Estimated by a model fitted to DFT

compound & symmetry & system & theory & remark & result \\
\hline
m-hafnia & - & Lu–Cu complex (Lu$_{\mathrm{Hf}}$–Cu$_{\mathrm{Hf}}$) & ML-HSE06 hybrid DFT & - & binding energy of the complex (positive if bound) for (Cu$_{\mathrm{Hf}}$-Lu$_{\mathrm{Hf}}$)[-4] formed from Cu$_{\mathrm{Hf}}$[-3] + Lu$_{\mathrm{Hf}}$[-1] -0.43 eV \\
3C-silicon carbide & #216 & N–Al complex (N$_{\mathrm{Si}}$–Al$_{\mathrm{C}}$) & surrogate HSE06 hybrid DFT & shallow levels aren't counted & (+1/0) donor level above the valence band 0.88 eV \\